Estimates for ideal, clean interfaces

Q: What does estimated r²SCAN+rVV10 give for Au(100) [Fm-3m]/ZnFe2O4(100) [Fd-3m] (remark: this method failed a lab check: work of separation)?
A: The interface separation energy is 1.37 J/m2.

Task: estimate the estimated r²SCAN+rVV10 result for P63/mmc Ti2AlN(0001) on R-3 CaPtF6(01-12) (remark: this method failed a lab check: work of separation).
Answer: interface separation energy 6.56 J/m2

Task: estimate the estimated r²SCAN+rVV10 result for InPO4(011) [Cmcm]/SrWO4(001) [I41/a].
Answer: interface separation energy 1.22 J/m2

Q: What does estimated r²SCAN+rVV10 give for PtSi(101) [Pnma]/CaGa4O7(110) [C2/c] (remark: this method failed a lab check: work of separation)?
A: The interface separation energy is 1.63 J/m2.

Q: What does estimated r²SCAN+rVV10 give for Al(001) on BeO(11−20) (wurtzite structure) (remark: this method failed a lab check: a work of adhesion's change between two substrates)?
A: The work of interfacial separation per unit area is 0.43 J/m2.

Task: estimate the estimated r²SCAN+rVV10 result for Fm-3m Rb2PtCl6(110) on R-3m BaGeF6(01-12).
Answer: interface separation energy 0.29 J/m2

Task: estimate the estimated r²SCAN+rVV10 result for Ti5Se4(100) [I4/m]/CdCl2(0001) [R-3m] (remark: this method failed a lab check: work of separation).
Answer: interface separation energy 0.25 J/m2

Q: What does estimated r²SCAN+rVV10 give for LaGa2(10-11) [P6/mmm]/TaN(11-20) [P-62m]?
A: The interface separation energy is 2.02 J/m2.

Q: What does estimated r²SCAN+rVV10 give for Mo(110) [Im-3m]/Bi(0001) [R-3m]?
A: The interface separation energy is 1.49 J/m2.

Q: What does estimated r²SCAN+rVV10 give for W2B(001) [I4/mcm]/FePt(001) [P4/mmm]?
A: The interface separation energy is 6.6 J/m2.

Q: What does estimated r²SCAN+rVV10 give for MoO2(100) [P21/c]/LaTaO4(001) [P21/c] (remark: this method failed a lab check: work of separation)?
A: The interface separation energy is 1.1 J/m2.

Task: estimate the estimated r²SCAN+rVV10 result for PtSe2(0001) [P-3m1]/AlPO4(0001) [P3121] (remark: this method failed a lab check: work of separation).
Answer: interface separation energy 0.32 J/m2